Estimates, from a fitted model

Columns: ML-estimated fundamental gap [electronvolts]; ML-estimated modulus of compression [GPa]; ML-estimated θ_D [kelvin]
Ba₂Sc₄CuO₉: 2.71 136 482
Ca₃NO₈S₃: 5.24 58 403
GeIn₅Pb₄Se₁₂: 1.29 35.0 169
Tl₂As₃CuSe₆: 1.16 25.3 160
Ba₁.₈Mg₀.₂B₄H₂O₉: 6.15 52 373
Pnnm Mg₃Bi₂O₆: 3.20 85 367
Ge₀.₇Ti₀.₃O₂: 3.46 177 687
Rb4(ZnSe5)3: 1.99 17.5 162
P2₁/c NdTl₂P₂O₇: 4.06 51 270
Ga₀.₀₀₁SePb₀.₉₉₉: 0.24 52 163
Bi₂Se₁.₁₁Te₁.₈₉: 0.26 39.0 167
Na2GeAs2: 1.30 27.3 231
K2CdSi3Te8: 1.69 17.9 147
Ba₂Te₂SiSe₂: 2.13 29.0 165
Gd₃Si₅N₉O: 4.13 164 577
Sr₂CdSbP: 1.14 42.3 237
BaIr₀.₀₆Ru₀.₉₄O₃: 0.25 124 338
R3̄c Cs₄CoCl₆: 3.85 15.3 146
Pnma Sn0.98In0.02O: 1.23 35.3 302
AlAs₀.₅₇P₀.₄₃: 2.14 82 435
Cs2Nb3.2Ta0.8O11: 3.51 91 349
P2₁/c Si₅H₆SN₂O: 3.63 17.8 347
P4/n Ho₂OsO₅: 0.49 167 377
GeCdS₃: 2.80 37.2 243